# A fitted model's guesses for possibly hypothetical materials

formula; functional; remark; result
a-Y0.7Ti0.3O1.2N0.3 on GaN; ML-r²SCAN with hybrid band edges; "a learned potential made the glass; this method failed a lab check"; conduction-band offset ΔEc (barrier for electrons) 1.08 eV
ScAg4 on an InGaAs2(110) substrate; ML-r²SCAN with HSE06 band edges; this method failed a lab check; electron injection barrier -0.23 eV